Surrogate-model predictions

{"formula": "Nb3Pt (111) [Pm-3n]/TaSe3 (10-1) [P21/m]", "xc": "estimated r²SCAN+rVV10", "work of interfacial separation [J/m²]": 2.45}
{"formula": "V2C (110) [Pbcn]/InTaO4 (010) [P2/c]", "xc": "estimated r²SCAN+rVV10", "remark": "this method failed a lab check: work of separation", "work of interfacial separation [J/m²]": 3.1}
{"formula": "Nb (110) deposited on rock salt-structured NbN (001)", "xc": "estimated r²SCAN+rVV10", "remark": "this method has passed no lab check, and failed one on pairs that react", "work of separation (WoS) [J/m²]": 3.09}
{"formula": "AlGaN2 (100) [Pmc21] [wurtzite (11-20)]/AlPO4 (10-10) [P3121]", "xc": "estimated r²SCAN+rVV10", "work of interfacial separation [J/m²]": 1.48}
{"formula": "Cu (100) [Fm-3m]/PdTe (10-10) [P63/mmc]", "xc": "estimated r²SCAN+rVV10", "work of interfacial separation [J/m²]": 1.84}
{"formula": "V3Si (100) [Pm-3n]/Sm2O2S (0001) [P-3m1]", "xc": "estimated r²SCAN+rVV10", "remark": "this method failed a lab check: work of separation", "work of interfacial separation [J/m²]": 2.16}
{"formula": "GaO2H (100) [Pnma]/RbDyO2 (10-14) [R-3m]", "xc": "estimated r²SCAN+rVV10", "work of interfacial separation [J/m²]": 0.86}
{"formula": "Pm-3m NdZn(100) on P63mc CdSe(11-20)", "xc": "estimated r²SCAN+rVV10", "remark": "this method failed a lab check: work of separation", "work of interfacial separation [J/m²]": 1.73}
{"formula": "HoTl (111) [Pm-3m]/BaSi2O5 (100) [Pnma]", "xc": "estimated r²SCAN+rVV10", "remark": "this method failed a lab check: work of separation", "work of interfacial separation [J/m²]": 1.1}
{"formula": "MoTe2 (001) [P21/m]/TiIr3 (110) [Pm-3m]", "xc": "estimated r²SCAN+rVV10", "work of interfacial separation [J/m²]": 1.81}
{"formula": "Zr3Al3C5 (0001) [P63/mmc]/Pd2B (101) [Pnnm]", "xc": "estimated r²SCAN+rVV10", "work of interfacial separation [J/m²]": 3.14}
{"formula": "Pnma CoB(210) on I-42m Cu2CdGeSe4(001)", "xc": "estimated r²SCAN+rVV10", "remark": "this method failed a lab check: work of separation", "work of interfacial separation [J/m²]": 1.36}
{"formula": "R-3m RbDyO2(10-14) on F-43m BeS(110)", "xc": "estimated r²SCAN+rVV10", "work of interfacial separation [J/m²]": 0.87}
{"formula": "PtGe2 (110) [Pnnm]/CaPtO3 (110) [Cmcm]", "xc": "estimated r²SCAN+rVV10", "remark": "this method failed a lab check: work of separation", "work of interfacial separation [J/m²]": 2.45}
{"formula": "LaSeF (0001) [P63/mmc]/Na2Se (111) [Fm-3m]", "xc": "estimated r²SCAN+rVV10", "work of interfacial separation [J/m²]": 0.88}
{"formula": "Nb2Se3 (10-1) [P21/m]/Th (100) [Fm-3m]", "xc": "estimated r²SCAN+rVV10", "work of interfacial separation [J/m²]": 1.81}